# Surrogate-model predictions for known or invented materials (not simulated directly)

When rhombohedral AgCu3F7 (R3c) is calculated with ML-r²SCAN, the high-frequency dielectric constant ε_∞ is 3.10. When rhombohedral Cl8KNa2Rb (R3m) is calculated with ML-r²SCAN, the electronic contribution to the dielectric constant from r2SCAN is 2.72. When Ba2MnSiO6 (Fm-3m) is calculated with ML-r2SCAN+U and HSE06, the high-frequency dielectric constant ε_∞ is 5.61. When monoclinic O8P2RaZr (C2/m) is calculated with ML-HSE, the high-frequency dielectric constant ε_∞ is 2.77. When monoclinic cadmium(II) iodide (C2/m) is calculated with ML-HSE, the high-frequency dielectric constant ε_∞ is 4.78. When Li3Co2GaO6 (P21) is calculated with ML-HSE06, on the structure from r2SCAN, the high-frequency dielectric constant ε_∞ is 4.45. We ran ML-r²SCAN on orthorhombic AgO12P3Sn2 (Pmc2_1) and found that its high-frequency dielectric constant ε_∞ is 2.85. When monoclinic Ca3CoO6Rh (C2/c) is calculated with ML-PBEsol+U, the high-frequency dielectric constant ε_∞ is 6.55.